Approximate values from a learned model for materials that may not exist (not first-principles results):

At the ML model of a dielectric-dependent hybrid+SOC level, the β-Ga₁.₂₅Al₀.₇₅O₃–β-Al₁.₂₅In₀.₅Ga₀.₂₅O₃ heterointerface grown on β-Al₀.₇₅Ga₁.₂₅O₃(001) (remark: this method failed a lab check) shows a CBO (β-Al₁.₂₅In₀.₅Ga₀.₂₅O₃ relative to β-Al₀.₇₅Ga₁.₂₅O₃) of -0.3 eV.

At the ML model of a dielectric-dependent hybrid+SOC level, the LaInO₃–KNb₀.₂₅Ta₀.₇₅O₃ heterointerface grown on LaYO₃(001) (remark: this method failed a lab check) shows a CBO (KTa₀.₇₅Nb₀.₂₅O₃ relative to LaInO₃) of -1.4 eV.

At the ML model of a dielectric-dependent hybrid+SOC level, the BaSnO₃–SrGe₀.₂₅Ti₀.₇₅O₃ heterointerface grown on PbSnO₃(001) (remark: this method failed a lab check) shows a CBO (SrTi₀.₇₅Ge₀.₂₅O₃ relative to BaSnO₃) of 0.8 eV.

According to an ML model of a dielectric-dependent hybrid+SOC, Ba0.5Sr0.5Zr0.5Ti0.5O3/SrSnO3 on SrTiO3(001) (remark: this method failed a lab check) has a CBO (SrSnO₃ relative to Ba₀.₅Sr₀.₅Zr₀.₅Ti₀.₅O₃) of -0.3 eV.